{"formula": "TiPb2O6 (31-1) surface", "sg": "No. 14", "xc": "ML-DFT (r2SCAN)", "γ_surf [J m-2]": 0.86}
{"formula": "Ru7B5", "sg": "C2/m", "case": "(20-1) surface", "xc": "ML-r2SCAN+rVV10", "γ_surf [J m-2]": 2.75}
{"formula": "RbNa3Te2", "sg": "C2/m", "case": "(001) surface", "xc": "ML-r2SCAN+rVV10", "γ_surf [J m-2]": 0.27}
{"formula": "Ca2SnAs4Pb (1-11) surface", "sg": "No. 2", "xc": "ML-r2SCAN+rVV10", "γ_surf [J m-2]": 0.63}
{"formula": "SiO2 (1-10) surface", "sg": "No. 1", "xc": "ML-DFT (r2SCAN)", "γ_surf [J m-2]": 1.65}
{"formula": "Ni4AgZn3 (001) surface", "sg": "No. 123", "xc": "ML-DFT (r2SCAN)", "γ_surf [J m-2]": 1.52}
{"formula": "La2IrAl3 (10-14) surface", "sg": "No. 166", "xc": "ML-DFT (r2SCAN)", "γ_surf [J m-2]": 1.10}
{"formula": "Gd3CuO6 (1-10) surface", "sg": "No. 2", "xc": "ML-DFT (r2SCAN)", "γ_surf [J m-2]": 0.93}